Properties predicted by machine learning for possibly hypothetical materials (not first-principles results)

With ML-r2SCAN+rVV10, we obtain for Y3SbSe3 (space group P213) (remark: without LO-TO splitting) a highest-frequency Γ mode without LO–TO splitting of 211 1/cm.